Machine-learning estimates, not calculations

Crystal & Method & Remark & Work of separation [J/m²] \\
\hline
film of trigonal Ge₂As₂Te₅ (0001) on orthorhombic Ag₂O₃ (010) & ML-estimated r2SCAN+rVV10 & - & 2.8 \\
film of CsCl-type PrCd (110) on α-V₃S (110) & ML-estimated r2SCAN+rVV10 & - & 2.33 \\
P63mc Ru7B3(0001) on P-3m1 SnS2(0001) & ML-estimated r2SCAN+rVV10 & this method failed a lab check: work of separation & 3.02 \\
Fm-3m Cu(111) on P42/mnm V8N(110) & ML-estimated r2SCAN+rVV10 & - & 3.67 \\
film of hexagonal CdSe (101̄0) on trigonal CaO₂H₂ (0001) & ML-estimated r2SCAN+rVV10 & - & 0.26 \\
film of L12 VIr₃ (111) on hcp Os (101̄0) & ML-estimated r2SCAN+rVV10 & - & 5.62 \\
R-3m HgIn(01-12) on P4/nmm LaOF(100) & ML-estimated r2SCAN+rVV10 & this method failed a lab check: work of separation & 0.67 \\
Fm-3m Pt(110) on Pm-3m SrTl(110) & ML-estimated r2SCAN+rVV10 & - & 3.52 \\
ZrO2-terminated BaZrO₃ (001) with a Ru (0001) overlayer & ML-estimated r2SCAN+rVV10 & this method failed a lab check: a work of adhesion's change between two substrates & 1.43 \\
P42/mnm MgF2(110) on Pnnm CaBr2(010) & ML-estimated r2SCAN+rVV10 & - & 0.85 \\
Os(0001) on Li2O(110) (antifluorite structure) & ML-estimated r2SCAN+rVV10 & this method failed a lab check: a work of adhesion's change between two substrates & 1.39 \\
film of hexagonal Nb₃S₄ (101̄0) on hexagonal YGa₂ (101̄1) & ML-estimated r2SCAN+rVV10 & - & 1.53 \\